Surrogate-model predictions for real and hypothetical materials (not calculations)

ML-r2SCAN+rVV10 run on Ba2La6Th2Te16IrPd3 in Cm, monoclinic, temperature: 300 finished: mean κ_lat at 300 K with no phonon–isotope scattering (r2SCAN phonon BTE) = 0.50 W m-1 K-1
ML-r2SCAN+rVV10 run on ErI2 in Pnma, orthorhombic, at 300 K finished: κ_lat without phonon-isotope scattering = 1.28 W m-1 K-1
ML-r2SCAN run on Cs6Rb2HfSiO8 in Pc finished: mean κ_lat at 300 K with no phonon–isotope scattering (r2SCAN phonon BTE) = 0.46 W m-1 K-1
ML-r2SCAN run on Cu3(BO3)2 in P-1, at 300 K finished: κ_lat without phonon-isotope scattering = 5.1 W m-1 K-1
ML-r2SCAN+rVV10 run on TlGe4SbTe6S6 in R3, rhombohedral, temperature: 300 finished: mean κ_lat at 300 K with no phonon–isotope scattering (r2SCAN phonon BTE) = 0.42 W m-1 K-1
ML-r2SCAN+rVV10 run on BaCd2Se3 in P21/c, monoclinic, at 300 K finished: κ_lat without phonon-isotope scattering = 0.56 W m-1 K-1
ML-r2SCAN run on Tl2MgMnO6 in R3, rhombohedral, at 300 K finished: κ_lat without phonon-isotope scattering = 6.3 W m-1 K-1
ML-r2SCAN run on BeMnBrO4 in R-3, rhombohedral finished: mean κ_lat at 300 K with no phonon–isotope scattering (r2SCAN phonon BTE) = 5.2 W m-1 K-1
ML-r2SCAN+rVV10 run on MgAl2SnP4 in I-42m, tetragonal finished: mean κ_lat at 300 K with no phonon–isotope scattering (r2SCAN phonon BTE) = 28.9 W m-1 K-1
ML-r2SCAN+U run on Sr3FeScO6 in R-3c, rhombohedral, at 300 K finished: κ_lat without phonon-isotope scattering = 5.5 W m-1 K-1
ML-r2SCAN+rVV10 run on Al2GeTe in I-42d, tetragonal, at 300 K finished: κ_lat without phonon-isotope scattering = 24.2 W m-1 K-1
ML-r2SCAN run on BaGaI5 in P212121, orthorhombic, at 300 K finished: κ_lat without phonon-isotope scattering = 0.244 W m-1 K-1
ML-r2SCAN run on SrLaMnN4 in P21/m finished: mean κ_lat at 300 K with no phonon–isotope scattering (r2SCAN phonon BTE) = 2.43 W m-1 K-1
ML-r2SCAN+U run on Co7Si6O12Cl14 in P3, at 300 K finished: κ_lat without phonon-isotope scattering = 2.25 W m-1 K-1
ML-r2SCAN+rVV10 run on K3Na9Li12As8 in P41, tetragonal, temperature: 300 finished: mean κ_lat at 300 K with no phonon–isotope scattering (r2SCAN phonon BTE) = 0.97 W m-1 K-1
ML-r2SCAN run on GdY7O12 in I212121, at 300 K finished: κ_lat without phonon-isotope scattering = 10.8 W m-1 K-1
ML-r2SCAN+rVV10 run on Rb2NaNpS4 in P2/m, monoclinic finished: mean κ_lat at 300 K with no phonon–isotope scattering (r2SCAN phonon BTE) = 1.73 W m-1 K-1
ML-r2SCAN run on Ca6N2Cl3F3 in P21/c, monoclinic, at 300 K finished: κ_lat without phonon-isotope scattering = 2.28 W m-1 K-1
ML-r2SCAN run on Sr5(PO4)3Cl in P63/m, hexagonal, at 300 K finished: κ_lat without phonon-isotope scattering = 1.30 W m-1 K-1
ML-r2SCAN+rVV10 run on TlCdAsSe3 in Pmn21, orthorhombic, temperature: 300 finished: mean κ_lat at 300 K with no phonon–isotope scattering (r2SCAN phonon BTE) = 0.37 W m-1 K-1
ML-r2SCAN run on K3La4Cu9Pb8O28 in Cmm2, orthorhombic, at 300 K finished: κ_lat without phonon-isotope scattering = 1.64 W m-1 K-1
ML-r2SCAN run on CdIn2SnO6 in R3, at 300 K finished: κ_lat without phonon-isotope scattering = 8.4 W m-1 K-1
ML-r2SCAN+rVV10 run on MgInAlS4 in P2/m, monoclinic finished: mean κ_lat at 300 K with no phonon–isotope scattering (r2SCAN phonon BTE) = 6.3 W m-1 K-1
ML-r2SCAN run on PrBiHf2O7 in Cc, monoclinic, at 300 K finished: κ_lat without phonon-isotope scattering = 1.17 W m-1 K-1